Machine-learning estimates, not calculations

Within estimated r2SCAN+rVV10, a Tm(10-11) (P6_3/mmc)/Nb2AlC(0001) (P6_3/mmc) stack is found to have a separation work of 3.46 J m⁻².

Within estimated r2SCAN+rVV10, an Ar(111) (Fm-3m)/SiO2(100) (I-42d) stack is found to have a separation work of 0.18 J m⁻².

P63/mmc AgAlO2(11-20) on P63mc AlN(10-10) was studied in estimated r2SCAN+rVV10, where its separation work equals 2.45 J m⁻².

a BaPd(010) (Cmcm)/PtSn(10-11) (P6_3/mmc) stack was studied in estimated r2SCAN+rVV10, where its separation work equals 1.76 J m⁻².

Within estimated r2SCAN+rVV10, a Ta2Si(101) (I4/mcm)/Th(111) (Fm-3m) stack is found to have a separation work of 3.23 J m⁻².

Within estimated r2SCAN+rVV10, an YSi2(001) (I4_1/amd)/SrUO4(01-12) (R-3m) stack (remark: this method failed a lab check: work of separation) is found to have a separation work of 1.31 J m⁻².

Within estimated r2SCAN+rVV10, a Pt2Si3(10-10) (P6_3/mmc)/NaYS2(10-14) (R-3m) stack (remark: this method failed a lab check: work of separation) is found to have a separation work of 0.8 J m⁻².

a NbAs(001) (I4_1md)/TiSi2(010) (Cmcm) stack was studied in estimated r2SCAN+rVV10, where its separation work equals 5.56 J m⁻².

a KN3(001) (I4/mcm)/Cu3TaTe4(100) (P-43m) stack was studied in estimated r2SCAN+rVV10, where its separation work equals 0.41 J m⁻².

Within estimated r2SCAN+rVV10, a CdP2(100) (Pna2_1)/Ta3I7(001) (Cmce) stack is found to have a separation work of 0.29 J m⁻².

P4/mmm TiAl(101) on Fm-3m Ca(110) was studied in estimated r2SCAN+rVV10, where its separation work equals 1.62 J m⁻².

Within estimated r2SCAN+rVV10, Pm-3m NdZn(111) on P42/mnm CrO2(101) is found to have a separation work of 3.72 J m⁻².

a Tm2O3(110) (Ia-3)/SrMnO3(110) (Pm-3m) stack was studied in estimated r2SCAN+rVV10, where its separation work equals 1.47 J m⁻².

Within estimated r2SCAN+rVV10, a ZrTe(10-10) (P-6m2)/Ba2CaWO6(110) (I4/m) stack (remark: this method failed a lab check: work of separation) is found to have a separation work of 0.45 J m⁻².

Within estimated r2SCAN+rVV10, Ru(0001) on TiB(101) (FeB structure) (remark: this method has passed no lab check, and failed one on pairs that react) is found to have an ideal work of separation (W_sep) of 4.64 J m⁻².

Within estimated r2SCAN+rVV10, Fm-3m ZrB12(111) on C2/c LiTa3O8(010) (remark: this method failed a lab check: work of separation) is found to have a separation work of 2.02 J m⁻².